ML-r²SCAN gives PtLaSi2 [Pmc21] an average volume per atom of 19.9 Å3/atom.